Estimated by a model fitted to DFT

When a single B atom replacing Si immediately neighbouring the Y-on-Si substitution in alpha-quartz SiO2 is calculated with ML-HSE06, the binding energy at E_F = the conduction band's bottom is -0.58 eV.
When S at an O site paired with Ta on the Hf site in polar orthorhombic HfO2 is calculated with ML-predicted HSE06, the defect-pair binding energy for S_O(0) + Ta_Hf(-4) → S_O–Ta_Hf(-4) is 1.04 eV.
When the Sr_Ga-V_Ga pair in zinc-blende GaP (space group F-43m) is calculated with ML-predicted HSE06 (remark: shallow levels aren't counted), the ε(+1/0) − E_V is 0.21 eV.
We ran surrogate HSE06 on the K interstitial in the first coordination shell of substitutional Be on the Ga site in zinc-blende GaSb (space group F-43m) and found that its binding energy of the complex formed via Be_Ga(-1) + K_i(+1) → Be_Ga–K_i(0) is 0.27 eV.
We ran surrogate HSE06 on the nearest-neighbour configuration of the Cr interstitial and substitutional Be on the Si site in 4H-SiC and found that its pair binding energy for a Fermi level at the conduction band's bottom is 1.31 eV.
When C migration by the vacancy mechanism in ZnO (space group P63mc) (wurtzite, on O's site, paired with a vacancy of O, charge -2) is calculated with ML-estimated r2SCAN, the migration barrier is 2.73 eV.
We ran ML-estimated HSE06 on the Se_O-Si_Y complex in bixbyite Y2O3 and found that its binding energy of the neutral pair is 1.29 eV.
When Zr in interstitial configuration carrying total charge +1 in Si (diamond-cubic) is calculated with ML-predicted HSE06, the long-range migration barrier is 2.42 eV.
We ran surrogate HSE06 on Ga replacing a Hf atom next to La on the Hf site in HfZrO4 (space group Pc) (an ordered alloy) (remark: shallow levels aren't counted) and found that its 0/-2 level below the conduction band minimum is 4.3 eV.
When a Zr_Ga substitution beside an As_N substitution in α-GaN is calculated with ML-estimated HSE06 (remark: shallow levels aren't counted), the transition level above valence band (+2/+1) is 0.03 eV.
When In at an Al site paired with a Zr_Al substitution in α-Al2O3 is calculated with estimated HSE06 (remark: shallow levels aren't counted), the -1/-2 charge-state transition energy above the VBM is 7.73 eV.
When B atom at an interstitial site with charge -1 in rhombohedral LiTaO3 is calculated with estimated r2SCAN, the migration barrier is 1.29 eV.
We ran ML-HSE06 on Al on Ce's site next to interstitial Li in fluorite CeO2 (remark: shallow levels aren't counted) and found that its +1/0 ionization level above the VBM is 0.91 eV.
When the first-neighbour pair formed by a single Be atom replacing Ge and the Fe_i defect in germanium is calculated with ML-predicted HSE06, the binding energy (Fermi level at the valence band's top) is 0.89 eV.
We ran surrogate HSE06 on Mo occupying one Al site and K at an interstitial site on neighbouring sites in wurtzite AlN and found that its binding energy associated with Mo_Al(+3) + K_i(+1) → Mo_Al–K_i(+4) is -1.35 eV.
We ran estimated HSE06 on a complex of Al on the Si site and a Ba_Si substitution in beta-Si3N4 (space group P63/m) (remark: shallow levels aren't counted) and found that its E(-2/-3) − E_VBM is 3.2 eV.